ML-HSE06 with spin–orbit coupling predicts that the interface of In0.8125Al0.1875As0.625P0.375 with InAsP (P fraction 0.8125) grown on GaP(001) (remark: this method failed a lab check) has a CBO (InAs0.1875P0.8125 relative to In0.8125Al0.1875As0.625P0.375) of -0.06 eV.

ML-r2SCAN+rVV10 with HSE06 band edges predicts that an YZn (100) [Pm-3m]/PdSe (110) [P42/mbc] stack (remark: this method failed a lab check) has a barrier height ΦBn of -0.02 eV.

ML-r2SCAN+rVV10 predicts that the (011) surface of AgMgInSe3 (space group C2221) has a surface energy of 0.52 J m⁻².

ML-r²SCAN predicts that V4Si (vanadium silicide) (space group C2/c, monoclinic) has a formation energy per atom of -0.33 eV/atom.